Machine-learning estimates for known or invented materials (not first-principles results).

- Ga3GeCN3 (Pmn21), temperature: 300: ML-r2SCAN isotropic average of the lattice thermal conductivity tensor at 300 K without isotopic disorder (phonon Boltzmann equation, r2SCAN meta-GGA) 157 W/(m K)
- Cd4TeSe2S (I-42m), at 300 K: ML-r2SCAN isotopically pure lattice thermal conductivity 4.6 W/(m K)
- K₃(SH)S (P2₁/c, monoclinic): ML-r2SCAN+rVV10 isotropic average of the lattice thermal conductivity tensor at 300 K without isotopic disorder (phonon Boltzmann equation, r2SCAN meta-GGA) 0.92 W/(m K)
- Ba₃GeSe₇ (P1, triclinic), at 300 K: ML-r2SCAN+rVV10 isotopically pure lattice thermal conductivity 0.60 W/(m K)
- Sr2Si (Fm-3m), temperature: 300: ML-r2SCAN isotropic average of the lattice thermal conductivity tensor at 300 K without isotopic disorder (phonon Boltzmann equation, r2SCAN meta-GGA) 5.4 W/(m K)
- AgAl₃O₅ (Pna2₁, orthorhombic), temperature: 300: ML-r2SCAN isotropic average of the lattice thermal conductivity tensor at 300 K without isotopic disorder (phonon Boltzmann equation, r2SCAN meta-GGA) 2.59 W/(m K)
- Sc2Be2Hg2Te3O4 (I-42d), at 300 K: ML-r2SCAN isotopically pure lattice thermal conductivity 1.68 W/(m K)
- Mg₃CrH₃CN₉ (Pmn2₁, orthorhombic), at 300 K: ML-r2SCAN isotopically pure lattice thermal conductivity 8.6 W/(m K)
- In2MoO6 (P321), temperature: 300: ML-r2SCAN isotropic average of the lattice thermal conductivity tensor at 300 K without isotopic disorder (phonon Boltzmann equation, r2SCAN meta-GGA) 3.7 W/(m K)
- Cu₂RhGaO₄ (P3̄m1, trigonal), at 300 K: ML-r2SCAN isotopically pure lattice thermal conductivity 39 W/(m K)
- W₃MoTe₄Se₄ (P6̄m2, hexagonal), at 300 K: ML-r2SCAN+rVV10 isotopically pure lattice thermal conductivity 29.4 W/(m K)
- LiInAs₂O₇ (C2, monoclinic), at 300 K: ML-r2SCAN isotopically pure lattice thermal conductivity 2.44 W/(m K)
- SrInReSe₆ (P2/m, monoclinic): ML-r2SCAN isotropic average of the lattice thermal conductivity tensor at 300 K without isotopic disorder (phonon Boltzmann equation, r2SCAN meta-GGA) 1.04 W/(m K)
- C₆H₄CoN₄O₂ (Pnnm, orthorhombic), at 300 K: ML-r2SCAN isotopically pure lattice thermal conductivity 2.16 W/(m K)
- Mg₄Ga₃Sb₃Te₄ (P1, triclinic), at 300 K: ML-r2SCAN+rVV10 isotopically pure lattice thermal conductivity 8.2 W/(m K)
- Li₄Be₄BiSb₃ (Pna2₁, orthorhombic): ML-r2SCAN+rVV10 isotropic average of the lattice thermal conductivity tensor at 300 K without isotopic disorder (phonon Boltzmann equation, r2SCAN meta-GGA) 5.6 W/(m K)
- Ba₃Ca₂GeCl₆O₂₂ (P1̄, triclinic), at 300 K: ML-r2SCAN isotopically pure lattice thermal conductivity 1.04 W/(m K)
- Ca2GaO2N (P3m1), temperature: 300: ML-r2SCAN isotropic average of the lattice thermal conductivity tensor at 300 K without isotopic disorder (phonon Boltzmann equation, r2SCAN meta-GGA) 14.5 W/(m K)
- Ge₃Te₄P₂N₇ (P2₁/c, monoclinic), at 300 K: ML-r2SCAN+rVV10 isotopically pure lattice thermal conductivity 3.3 W/(m K)
- LaOBr (P4/nmm, tetragonal): ML-r2SCAN isotropic average of the lattice thermal conductivity tensor at 300 K without isotopic disorder (phonon Boltzmann equation, r2SCAN meta-GGA) 5.2 W/(m K)
- Sr₈SbAsP₂I₄ (P1̄, triclinic), at 300 K: ML-r2SCAN+rVV10 isotopically pure lattice thermal conductivity 1.08 W/(m K)
- C₈H₈N₂O (P1̄, triclinic), at 300 K: ML-r2SCAN isotopically pure lattice thermal conductivity 1.91 W/(m K)
- CdIn₄As₄S (R3m, rhombohedral), at 300 K: ML-r2SCAN isotopically pure lattice thermal conductivity 13.8 W/(m K)
- Tl₄SbAs₃Se₄S₄ (P2₁/c, monoclinic), at 300 K: ML-r2SCAN+rVV10 isotopically pure lattice thermal conductivity 0.296 W/(m K)